Throughout this document, values are a machine-learned model's estimates of what the named functional would produce, not calculations or measurements. Some random noise has been added.

The entry for a single Zn atom replacing Si at the interface between HfSn and Si(001) (remark: an idealized interface) records the estimated r2SCAN segregation energy (final minus initial energy as the dopant leaves the semiconductor interior for the best interface site) as -1.9 eV.
Property: interface segregation energy; system: substitutional Sb where Mo meets SiGe(110) (remark: an idealized interface); estimated r2SCAN value: -0.94 eV.
Evaluating the segregation energy (negative when the best interface site is more stable than a site inside the semiconductor) for a single vanadium interstitial at the junction of Pt and Si(111) (remark: an idealized interface) with estimated r2SCAN gives -2.5 eV.
Entry for Mg at a site normally held by Ge at the boundary between Ge(111) and a film of NiSi2 (remark: an idealized interface): estimated r2SCAN segregation energy (dopant energy at the best interface site minus that inside the semiconductor) = about -1.7 eV.
If estimated r2SCAN is used for an interface between NiGa and Si(111) containing one Ni atom in an interstitial position (remark: an idealized interface), the resulting interface segregation energy (referenced to the dopant inside the semiconductor, negative if the best interface site attracts it) is -1.5 eV.
For Mn at an interstitial site located at the Si(001)/amorphous CaO boundary (remark: an idealized interface; a learned potential made the glass), the dopant segregation energy (best interface site relative to the semiconductor interior, negative if the interface is preferred) at the estimated r2SCAN level of theory is about 0.1 eV.
System: the Cl_i defect located at the Si(001)/amorphous Ta0.7La0.3O2.2 boundary (remark: an idealized interface; a learned potential made the glass); functional: estimated r2SCAN; minimum segregation energy (interface minus semiconductor interior, at the most favourable site): about -4.6 eV.
Checked the estimated r2SCAN segregation energy (best interface site versus semiconductor bulk, negative values favour pile-up) for the Mo interstitial at the Si(001) face beneath a layer of amorphous Y0.8Sr0.2O1.4 (remark: an idealized interface; a learned potential made the glass) and got about 0.1 eV.
Entry for a single Na interstitial at the Si(111) face beneath a layer of In (remark: an idealized interface): estimated r2SCAN segregation energy (final minus initial energy as the dopant leaves the semiconductor interior for the best interface site) = -2.33 eV.
